ML estimates for materials that may not exist (not first-principles results).

We ran ML-r²SCAN on IrPd3V4 (space group I-42m) and found that its plasma frequency is 3.05 eV.
When the (110) surface plane of BiSe5Sr2Y (space group Cmc2_1) is calculated with ML-r²SCAN, the surface energy γ is 0.54 J/m².
When La2LuN4Zr (space group Pmma) is calculated with ML-r²SCAN, the estimated Eg is 0.00 eV.
We ran ML-r²SCAN+rVV10 on a-Si-H (12 at.% H, balance Si, mass density 2.066 g cm⁻³) (remark: a learned potential made the glass) and found that its E is 91 GPa.
We ran ML-r²SCAN+rVV10 with HSE06 band edges on a vacant sodium site (Va_Na) in NaPSe4Zn (space group I-4) (Δμ at the growth limit of lowest defect ΔHf) (remark: further charges may be stable) and found that its midgap formation energy is -0.08 eV.
When a-Ge0.19As0.41Se0.4 is calculated with ML-r²SCAN (remark: a learned potential made the glass), the static dielectric constant ε0 is 11.9.
When a film of Bi12SiO20 (100) on Si3Ge (112) [diamond structure (110)] is calculated with ML-r²SCAN+rVV10 with HSE06 band edges, the Ev(Bi12SiO20) - Ev(Si3Ge) is -2.33 eV.
We ran ML-r²SCAN on GeIn2Se5 (space group C222_1) and found that its effective mass of electrons is 0.219 mₑ.